Machine-learning estimates, not calculations

hexagonal WN(0001) with a cubic Ir(110) overlayer
functional: ML-estimated r²SCAN+rVV10
interface separation energy: 6.37 J/m2

InSe(0001) [P6₃/mmc] with a L21 Co₂MnGe(111) overlayer
functional: ML-estimated r²SCAN+rVV10
remark: this method failed a lab check: work of separation
interface separation energy: 1.34 J/m2

rock-salt MgO(100) with a cubic Ir(110) overlayer
functional: ML-estimated r²SCAN+rVV10
remark: this method failed a lab check: work of separation
interface separation energy: 1.2 J/m2

rhombohedral RbHoSe₂(101̄4) with a β-Mg₂Si(110) overlayer
functional: ML-estimated r²SCAN+rVV10
interface separation energy: 0.79 J/m2

cubic InP(110) with a bcc Nb(100) overlayer
functional: ML-estimated r²SCAN+rVV10
remark: this method failed a lab check: work of separation
interface separation energy: 3.4 J/m2

R-3m Y2C(0001) on P63/mmc MnBi(10-10)
functional: ML-estimated r²SCAN+rVV10
interface separation energy: 1.85 J/m2

P4/nmm Bi2OS2(001) on I4mm Pb2ZrTiO6(110) [perovskite (100)]
functional: ML-estimated r²SCAN+rVV10
interface separation energy: 1.22 J/m2

β′-NbRu(111) with a cubic CoGa(110) overlayer
functional: ML-estimated r²SCAN+rVV10
interface separation energy: 4.14 J/m2

P-6m2 LiPd(0001) on I41/amd YVO4(100)
functional: ML-estimated r²SCAN+rVV10
remark: this method failed a lab check: work of separation
interface separation energy: 1.6 J/m2

orthorhombic antiperovskite Sr₃SiO(100) with a hexagonal PdTe(0001) overlayer
functional: ML-estimated r²SCAN+rVV10
remark: this method failed a lab check: work of separation
interface separation energy: 2.05 J/m2

bcc Nb(110) with a hexagonal TiSe(101̄0) overlayer
functional: ML-estimated r²SCAN+rVV10
interface separation energy: 2.58 J/m2

tetragonal Mo₅Si₃(110) with a tetragonal WSi₂(001) overlayer
functional: ML-estimated r²SCAN+rVV10
interface separation energy: 3.85 J/m2

rhombohedral Ti₈C₅(011̄2) with a fcc Au(100) overlayer
functional: ML-estimated r²SCAN+rVV10
interface separation energy: 2.82 J/m2

thortveitite-type In₂Si₂O₇(010) with a cubic LaS(100) overlayer
functional: ML-estimated r²SCAN+rVV10
remark: this method failed a lab check: work of separation
interface separation energy: 2.44 J/m2

P-3m1 TiSe2(0001) on P63mc CdS(10-10)
functional: ML-estimated r²SCAN+rVV10
remark: this method failed a lab check: work of separation
interface separation energy: 0.28 J/m2

Pm-3m Pd3Sn(111) on P-6m2 ZrTe(10-11)
functional: ML-estimated r²SCAN+rVV10
interface separation energy: 2.62 J/m2